Note: every value here is a machine-learned estimate of the named method's result; none was calculated or measured. Some random noise has been added.

As for the Ta (110)/YAlO₃ (100) junction incorporating hydrogen at a dose of 3.9e14 cm^-2 (remark: not checked against measurements), the relaxed interfacial work of separation with estimated DFT-r2SCAN comes out at 1.4 J/m².
Our estimated r²SCAN+rVV10 estimate of the relaxed separation work (lower of the values for leaving the impurity on the film or on the substrate) for a layer of Sr (111) on a substrate of Ta-ended Ta₂N (101̄1) with 11.3 atoms of sulfur per square nanometre sandwiched between them (remark: this method has passed no lab check, and failed one on pairs that react) is 2.23 J/m².
Here the relaxed film-substrate work of separation for a layer of Mg (0001) on a substrate of LiF (110) with silicon at a coverage of 0.67 ML sandwiched between them (remark: this method failed a lab check: a work of adhesion's change between two substrates) is given by estimated r²SCAN+rVV10 as 1.0 J/m².
The interfacial work of separation that estimated DFT-r2SCAN assigns to the Rh (001)/SnO₂ (110) stack with 7.0e14 atoms/cm² of hydrogen between the layers (remark: not checked against measurements) is 0.76 J/m².
Property: relaxed interfacial work of separation; system: Tl (0001)/B-ended W₂B (001) with 1.4e15 atoms/cm² of manganese between film and substrate (remark: this method has passed no lab check, and failed one on pairs that react); estimated r²SCAN+rVV10 value: 2.2 J/m².
Here the relaxed work of separation (impurity left on the energetically preferred surface) for In (101) bonded to rock salt-structured TaN (110) with sulfur at 1.27 monolayer coverage in between (remark: this method has passed no lab check, and failed one on pairs that react) is given by estimated r²SCAN+rVV10 as 1.23 J/m².
In the case of VB (101) coated with Cu₃Au (111), with 3.0e14 chromium atoms per square centimetre at the boundary (remark: this method has passed no lab check, and failed one on pairs that react), the film-substrate work of separation (including relaxation, with the impurity remaining on the surface where it is more stable) from estimated r²SCAN+rVV10 is 3.8 J/m².
For a system consisting of an overlayer of Au (111) on AlF₃ (011̄2) with 2.1 silicon atoms per square nanometre at the buried interface (remark: this method failed a lab check: a work of adhesion's change between two substrates), the estimated r²SCAN+rVV10 relaxed film-substrate work of separation is 0.5 J/m².
In the estimated DFT-r2SCAN description of the Al (111)/TaB (101) interface with 7.6e14 atoms/cm² of fluorine (remark: not checked against measurements), the relaxed interfacial work of separation is 2.4 J/m².
For Co-ended CoSi (111) covered first with aluminum at a dose of 9.8e14 cm^-2 and then with CoAl (110) (remark: not checked against measurements), we find the estimated DFT-r2SCAN work of separation after relaxation to be about 2.8 J/m².
The relaxed work of separation that estimated DFT-r2SCAN assigns to the interface between CuPd (110) and rutile-structured GeO₂ (110) containing a sheet density of 7.5e14 phosphorus atoms per cm² (remark: not checked against measurements) is about 0.6 J/m².
This section concerns Pt (001) on WO₃ (010) with zirconium at an areal density of 12.6 nm^-2 between them (remark: not checked against measurements), whose relaxed separation energy per unit area in estimated DFT-r2SCAN is 3.1 J/m².
The work of separation (relaxed, with the impurity staying on whichever surface gives the lower energy) obtained with estimated DFT-r2SCAN for La (111) deposited over sulfur at a dose of 1.4e15 cm^-2 on B-ended Ta₂B (001) (remark: not checked against measurements) is about 0.1 J/m².
Estimated work of adhesion (energy per area to part the interface into relaxed surfaces, leaving the impurity where the energy is lower) for Ir (111) on Pt-ended PtCoO₂ (0001) with an amount of nitrogen equivalent to 0.71 ML trapped beneath the film (remark: not checked against measurements) (estimated DFT-r2SCAN): 2.22 J/m².
Estimated r²SCAN+rVV10 predicts the relaxed separation energy per unit area for B-ended VB₂ (0001) coated with Al₃Sc (111), with 11.2 atoms/nm² of silicon at the boundary (remark: this method has passed no lab check, and failed one on pairs that react) to be about 1.8 J/m².
With the estimated DFT-r2SCAN functional, the work of separation for the Pd (001)/SnO₂ (110) stack with chlorine at a dose of 5.8e14 cm^-2 between the layers (remark: not checked against measurements) works out to about 0.2 J/m².
